Estimates, from a fitted model

Recall that the ML-estimated Debye temperature Θ_D of TlCr2S2 is 194 kelvin.

Similarly, the ML-estimated Debye θ of SrPt2Sb2 (I4/mmm) is 177 K.